Predictions of a model fitted to DFT

With ML-r²SCAN, we obtain for the (101) surface of MnMg3 (P42/mnm) a surface energy γ of 1.0 J m-2.
Calculations on the (10-10) facet of MgBeBC (P-3m1) with ML-r²SCAN yield a surface energy γ of 1.8 J m-2.